According to ML-r²SCAN, melt-quenched amorphous Cu₀.₇₈Si₀.₁₂P₀.₁ (remark: a learned potential made the glass) has a formation energy per atom of -0.02 eV atom⁻¹.

At the ML-r2SCAN+rVV10 level, Ba₃BiP (P2₁/c) shows an effective mass of a hole (m*h) of 1.70 mₑ.

According to ML-r²SCAN, a neutral arsenic vacancy in Ta₂Ru₅As (Pbam) (As-rich) has a ΔEf of 3.20 eV.

According to ML-r²SCAN, Ca/Sr site exchange in SrCa₂YPt (P4/mmm) (charge: 0) has a swap energy ΔE_swap for two nearby atoms of 0.18 eV.

According to ML-r²SCAN, the (211) surface of Ni2TiY (Fm-3m) has a work function φ of 3.21 eV.

According to an ML model of a dielectric-dependent hybrid+SOC, the LaScO₃/BaSn₀.₂₅Ti₀.₇₅O₃ heterojunction, coherently strained to (001)-oriented LaScO₃ (remark: this method failed a lab check) has a valence band offset (LaScO₃ relative to BaSn₀.₂₅Ti₀.₇₅O₃) of -0.09 eV.

At the ML-HSE06, on the structure from r2SCAN level, Gd₂W₃O₁₂ (Ia-3d) shows an electronic contribution to the dielectric constant of 2.74.

According to ML-r²SCAN, the (103) surface of Ni4IrPt5 (P4/mmm) has a γ_surf of 2.01 J/m².

At the ML-HSE06+SOC level, the MgSe₀.₂₅Te₀.₇₅/In₀.₅₆₂₅Ga₀.₄₃₇₅Sb heterojunction, coherently strained to (110)-oriented MgSe₀.₁₈₇₅Te₀.₈₁₂₅ (remark: this method failed a lab check) shows a conduction band offset (In₀.₅₆₂₅Ga₀.₄₃₇₅Sb relative to MgSe₀.₂₅Te₀.₇₅) of -0.98 eV.

At the ML-r2SCAN+U+rVV10 level, a (1 0 -1) slab of Y₃ZnO₆ (P-1) shows a γ_surf of 1.05 J/m².

According to ML-r2SCAN+rVV10 with HSE06 band edges, carbon incorporated on the phosphorus sublattice in Ba₃Si₂P₄ (C2/c) (Δμ at the growth limit of lowest defect ΔHf) (remark: further charges may be stable) has a defect formation energy at mid-gap of 2.55 eV.

According to ML-r²SCAN, SrCa₃Ga₄I₄O₂₄ (P-31c) has an effective mass of a hole (m*h) of 11.0 mₑ.

According to ML-r2SCAN+rVV10, Pb(001) on Mo2N(001) (anti-anatase structure) (remark: this method failed a lab check) has an interfacial work of separation of 1.67 J/m².

According to ML-r²SCAN, an amorphous SiO₂–HfO₂ dielectric stack incorporating a layer of In–Lu–O with cation fractions of 50% In and 50% Lu (remark: a learned potential made the glass; this method failed a lab check; the HfO2 is largely crystalline) has a Vth shift of -0.171 V.

At the ML-RPBE level, a (1 1 0) slab of NbAl₃ (I4/mmm) shows an Ead of H using RPBE of -0.28 eV.

At the ML-r2SCAN+rVV10 level, Pb(001) on top of SrF₂(111) (remark: this method failed a lab check) shows an interfacial work of separation of 0.26 J/m².

At the ML-r²SCAN level, Zn₂GaO₂N (Cmc2₁) shows an electronic contribution to the dielectric constant from r2SCAN of 4.62.

According to ML-GW (G0W0@r2SCAN), Rb₈Au₂O₃ (C2/m) has a predicted band-gap energy of 2.18 eV.

According to ML-r2SCAN+U, Ba₆Mg₉U₄Mo₆O₃₅ (Cc) has a compression modulus of 139 GPa.

According to ML-r2SCAN+U+rVV10, the (20-1) surface of Zn3W3O8 (C2/m) has an ionization energy of 4.25 eV.

At the ML-r²SCAN level, VO₃H (P2₁/m) shows a directionally averaged lattice thermal conductivity κl at 300 K for a monoisotopic composition (Peierls–Boltzmann equation, r2SCAN) of 7.4 W m⁻¹ K⁻¹.

According to ML-r2SCAN+rVV10, glassy B₀.₁₇C₀.₇₆N₀.₀₇ (density 3.281 g/cm³) (remark: a learned potential made the glass) has a formation energy per atom of 0.47 eV atom⁻¹.

According to ML-r²SCAN, a (10-10) slab of GdFeNi₂ (P6₃/mmc) has a γ_surf of 1.72 J/m².

At the ML-r2SCAN+rVV10 level, a F-43m AgI(110)/I4/mmm K₂MgH₄(001) junction (remark: this method failed a lab check) shows an interfacial work of separation of 0.33 J/m².

According to ML-r²SCAN, CaW₄Mo₅ (P4/mmm) has a formation energy of 0.13 eV atom⁻¹.

At the ML-r2SCAN+rVV10 with HSE06 band edges level, R-3m Sr₃V₂O₈(0001)/R-3m RbYS₂(10-14) shows a valence band offset (Sr₃V₂O₈ relative to RbYS₂) of -2.15 eV.

According to ML-r²SCAN, Cs₂ErLuP₄O₁₄ (Cm) has a formation energy of -2.92 eV atom⁻¹.

At the ML-HSE level, glassy Al₀.₃₇La₀.₃₃Si₀.₃O₁.₆₅ (remark: a learned potential made the glass) shows a predicted electronic band gap taking tail states into account of 5.56 eV.

At the ML-r2SCAN+rVV10 level, amorphous As24Ge30Sn12Te34 (remark: a learned potential made the glass) shows a density ρ of 5.53 g/cm^3.

At the ML-r2SCAN+rVV10 level, Ba₂OBrH (P3m1) shows a conduction-band effective mass of 0.83 mₑ.

At the ML-r2SCAN+rVV10 level, glassy Si₀.₄₂Te₀.₃₅Se₀.₂₃ (remark: a learned potential made the glass) shows a formation energy per atom of -0.10 eV atom⁻¹.

At the ML-r²SCAN level, Hf₃V₂Ga₄Ge₆ (P3m1) shows a direction-averaged coefficient of linear thermal expansion (CLTE) at 300 K of 11.2 10⁻⁶/K.